Machine-learning estimates, not calculations

cubic TiRu(111) on tetragonal BaCu2O2(100) / ML-predicted r2SCAN+rVV10 (remark: this method failed a lab check: work of separation) / work of separation W_sep: 2.8 J/m²